Estimated by a model fitted to DFT

ML-HSE06 gives the (Mo_Zn–W_Zn) defect complex in zinc telluride (remark: shallow levels aren't counted) a transition level ε(2+/+) measured from the VBM of 0.54 eV.
ML-estimated HSE06 predicts that the (I_O–V_Si) defect complex in alpha-quartz silica in P3221 (remark: shallow levels aren't counted) has a transition level ε(2+/+) measured from the VBM of 1.79 eV.
ML-predicted HSE06 predicts that the (Hf_Ga–O_i) defect complex in gallium nitride (remark: shallow levels aren't counted) has a transition level ε(+/−) measured from the VBM of 2.08 eV.
surrogate HSE06 gives the (P_Mo–O_i) defect complex in 2H-molybdenum disulfide (remark: shallow levels aren't counted) a transition level ε(0/−) measured from the VBM of 0.32 eV.
estimated HSE06 gives the (Al_Sn–Si_Sn) defect complex in rutile tin dioxide in P42/mnm (remark: shallow levels aren't counted) a transition level ε(2+/+) measured from the VBM of 0.07 eV.
ML-HSE06 predicts that the (Ca_Al–I_N) defect complex in aluminum nitride (remark: shallow levels aren't counted) has a transition level ε(2+/+) measured from the VBM of 0.4 eV.
ML-predicted HSE06 gives the (Ta_Ga–Mn_i) defect complex in monoclinic gallium oxide (remark: shallow levels aren't counted) a transition level ε(2+/+) measured from the VBM of 3.11 eV.
ML-HSE06 predicts that the (V_Si–Cr_i) defect complex in silicon (remark: shallow levels aren't counted) has a transition level ε(+/0) measured from the VBM of 0.27 eV.
surrogate HSE06 predicts that the (Fe_i–Li_i) defect complex in zinc oxide (remark: shallow levels aren't counted) has a transition level ε(3+/2+) measured from the VBM of 0.88 eV.
ML-predicted HSE06 gives the (Nb_Zn–Si_Zn) defect complex in zinc selenide (remark: shallow levels aren't counted) a transition level ε(3+/2+) measured from the VBM of 1.2 eV.
ML-HSE06 gives Mg on Zr's site next to interstitial Co in monoclinic ZrO2 in P21/c (remark: shallow levels aren't counted) a transition level ε(−/2−) measured from the VBM of 4.35 eV.
estimated HSE06 gives Ba on Hf's site next to Sr on Hf's site in monoclinic HfO2 in P21/c (remark: shallow levels aren't counted) a transition level ε(0/2−) measured from the VBM of 1.55 eV.
ML-HSE06 predicts that the (K_Ge–P_Ge) defect complex in zinc blende SiGe (chemically ordered alloy) (remark: shallow levels aren't counted) has a transition level ε(0/−) measured from the VBM of 0.7 eV.
estimated HSE06 gives the (S_O–Sn_In) defect complex in c-indium oxide (remark: shallow levels aren't counted) a transition level ε(3+/+) measured from the VBM of 1.12 eV.
estimated HSE06 predicts that the (Nb_Ge–V_O) defect complex in rutile germanium dioxide in P42/mnm (remark: shallow levels aren't counted) has a transition level ε(+/0) measured from the VBM of 3.63 eV.
ML-predicted HSE06 predicts that Ti on Sc's site next to W on Sc's site in cubic Sc2O3 in Ia-3 (remark: shallow levels aren't counted) has a transition level ε(2−/3−) measured from the VBM of 5.65 eV.
ML-HSE06 predicts that the (Be_i–Cr_i) defect complex in β-silicon nitride in P63/m (remark: shallow levels aren't counted) has a transition level ε(−/2−) measured from the VBM of 5.34 eV.
estimated HSE06 predicts that the (C_i–Co_i) defect complex in indium phosphide (remark: shallow levels aren't counted) has a transition level ε(+/0) measured from the VBM of 0.94 eV.
estimated HSE06 gives As on N's site next to interstitial Cr in BN in F-43m (remark: shallow levels aren't counted) a transition level ε(+/0) measured from the VBM of 4.17 eV.
ML-estimated HSE06 predicts that the (Ni_W–Si_W) defect complex in 2H-tungsten disulfide in P63/mmc (remark: shallow levels aren't counted) has a transition level ε(0/−) measured from the VBM of 0.21 eV.
ML-HSE06 gives the (Si_Zr–Sr_Hf) defect complex in HZO in Pc (chemically ordered alloy) (remark: shallow levels aren't counted) a transition level ε(0/2−) measured from the VBM of 1.57 eV.
ML-HSE06 gives the (Cl_C–Sb_Si) defect complex in 4H-silicon carbide (remark: shallow levels aren't counted) a transition level ε(2+/+) measured from the VBM of 2.18 eV.
ML-estimated HSE06 gives Cu on In's site next to Se on As's site in CuAu-I ordered InGaAs2 in P-4m2 (an ordered alloy) (remark: shallow levels aren't counted) a transition level ε(0/−) measured from the VBM of 0.05 eV.
ML-HSE06 predicts that Te on O's site next to Zn on Ga's site in InGaZnO4 in P2/m (an ordered alloy) (remark: shallow levels aren't counted) has a transition level ε(3+/+) measured from the VBM of 1 eV.